Neural-network predictions for materials that may not exist:

[ML-r²SCAN] Sc8OSe4W3 (space group R-3m, No. 166): spectral reflectance R(λ) at 633 nm = 44.0 %
[ML-r²SCAN] Nb3Co3Si2P (space group P4332, No. 212): spectral reflectance R(λ) at 633 nm = 54.6 %